Machine-learning estimates for possibly hypothetical materials (not calculations).

Q: What does ML-r2SCAN, averaged at 300 K, over all directions give for GaF$_3$ (R$\bar{3}$c, no. 167)?
A: The average effective mass of holes is 7 mₑ.

Task: estimate the ML-r2SCAN+rVV10 result for Ba$_6$Bi$_3$Sb (P2$_1$/c, no. 14).
Answer: hole mass 2.7 mₑ